Q: What does ML-r2SCAN give for the neutral V_C defect in hafnium titanium carbide HfTiC2 (space group R-3m) (under carbon-rich conditions)?
A: The formation energy is 0.92 eV.

Q: What does ML-r2SCAN give for the (2 2 1) surface plane of TiMn3Rh2 intermetallic (space group Cmmm)?
A: The work function Φ is 4.37 eV.

Q: What does ML-HSE06+SOC give for the AlP/InAlAs (25% In) heterojunction on a (110) GaAs substrate (remark: this method failed a lab check)?
A: The conduction-band edge of In0.25Al0.75As above that of AlP is 0.29 eV.

Task: estimate the ML-r2SCAN result for the (101) surface of Zr2Al (space group Pnma).
Answer: work function Φ 3.81 eV

Q: What does ML-r2SCAN give for the (100) surface of Ca16GaGe3Pt4 (space group C2/c)?
A: The specific surface energy is 0.66 J m⁻².

Task: estimate the ML-r2SCAN+rVV10 result for the (0001) surface plane of yttrium chloride YCl3 (space group R-3).
Answer: ionization potential 8.55 eV

Task: estimate the ML-r2SCAN with HSE06 band edges result for the Zn_Al defect in gallium aluminum phosphide Ga3AlP4 (space group I-42m) (remark: further charges may be stable).
Answer: (0/-) defect level above the top of the valence band 0.05 eV

Q: What does ML-r2SCAN give for the dysprosium yttrium oxide Dy3YO6 (space group Ibca)?
A: The direction-averaged phonon thermal conductivity of the isotopically pure crystal at 300 K from the Boltzmann transport equation with r2SCAN is 10.2 W m-1 K-1.

Task: estimate the ML-r2SCAN result for the scandium manganese carbide ScMnC2 (space group P6_3/mmc).
Answer: estimated VBM–CBM gap 0.00 eV

Q: What does ML-r2SCAN with HSE06 band edges give for the P_i defect in O4PSb (space group Cmcm) (under the most favorable growth conditions for the defect) (remark: further charges may be stable)?
A: The defect formation energy at mid-gap is 4.70 eV.

Task: estimate the ML model of the study of adsorption in HSE06 (starting from r2SCAN's structures) result for the (0 0 1) surface plane of thorium cobalt nickel germanide Th2Co2Ni5Ge4 (space group I4/mmm).
Answer: N adsorption energy (HSE06) -1.11 eV

Task: estimate the ML-r2SCAN result for NbPt2 on ZnO(0001).
Answer: interface energy 0.57 J m⁻²

Q: What does ML-r2SCAN with HSE06 band edges give for Nb on Hf's site in Hf2ON2 (space group P1) (in the growth that favours it most) (remark: further charges may be stable)?
A: The defect formation energy at mid-gap is 0.64 eV.

Task: estimate the ML-r2SCAN+rVV10 result for the potassium sodium gallium telluride KNa3Ga4Te8 (space group C2).
Answer: electron effective mass m* 0.40 mₑ

Q: What does ML-r2SCAN+rVV10 give for a-Ge29As5Se27Te39 (remark: a learned potential made the glass)?
A: The energy of formation is -0.03 eV per atom.

Task: estimate the ML-r2SCAN with HSE06 band edges result for ZrOs deposited on Ge(111) (remark: this method failed a lab check).
Answer: n-type SBH 0.41 eV

Q: What does ML-r2SCAN+rVV10 give for 1L GeS/Sb(01-12)?
A: The unrelaxed work of separation W_sep is 0.40 J m⁻².

Task: estimate the ML-r2SCAN+U result for Ca2Zn6Fe19MoO38 (space group I-42d).
Answer: hole effective mass mh* 4.5 mₑ

Q: What does ML-r2SCANh give for the lithium tin nitride Li2SnN2 (space group P2_1/c)?
A: The electronic dielectric constant is 5.12.

Q: What does ML-r2SCAN give for AlBaO5P (space group P3_121)?
A: The E_f is -3.11 eV per atom.

Task: estimate the ML-r2SCAN+D3 result for a-As25S66Si9 (remark: a learned potential made the glass).
Answer: ΔEf -0.17 eV per atom

Task: estimate the ML-r2SCAN result for the strontium ruthenium antimonide Sr3RuSb3 (space group Ibam).
Answer: plasma frequency 1.78 eV

Q: What does ML-HSE06+SOC give for the AlAsSb (75% Sb)/CdMgTe (31.25% Cd) heterojunction on a (001) GaSb substrate (remark: this method failed a lab check)?
A: The conduction-band edge of Cd0.3125Mg0.6875Te above that of AlAs0.25Sb0.75 is 0.18 eV.

Task: estimate the ML-r2SCAN result for a neutral Pd vacancy in Y5Ag2Pd (space group I4/mcm) (Pd-rich).
Answer: formation energy 2.81 eV